Machine-learning estimates, not calculations

formula; functional; remark; interface separation energy [J/m²]
hexagonal cadmium sulfide (11-20)/SrZrN₂(10-14) interface; surrogate r²SCAN+rVV10; -; 0.83
rhenium(0001)/Nb₃Si₂(100) interface; surrogate r²SCAN+rVV10; -; 4.27
indium(101)/ZnO₂H₂(010) interface; surrogate r²SCAN+rVV10; this method failed a lab check: work of separation; 0.92
magnesium diboride (10-11)/ditungsten boride (101) interface; surrogate r²SCAN+rVV10; -; 3.99
Pbcn FeAl3Si2(110) on P4/mmm PdHg(110); surrogate r²SCAN+rVV10; -; 2.17
Pmmn Cu3Sn(001) on Fm-3m Ni(110); surrogate r²SCAN+rVV10; -; 3.19
copper monotelluride (001)/sodium bromide (110) interface; surrogate r²SCAN+rVV10; this method failed a lab check: work of separation; 0.16
triiron aluminide (100)/MgAl₂C₂(0001) interface; surrogate r²SCAN+rVV10; this method failed a lab check: work of separation; 2.71
ruthenium(10-11)/magnesium(0001) interface; surrogate r²SCAN+rVV10; -; 3.14
dimolybdenum carbide (010)/LaPb₃(110) interface; surrogate r²SCAN+rVV10; -; 2.39
P63/mmc Nb2GaC(10-10) on Pnnm PtGe2(010); surrogate r²SCAN+rVV10; -; 1.85
HfMo₂(110)/VTc(100) interface; surrogate r²SCAN+rVV10; -; 5.5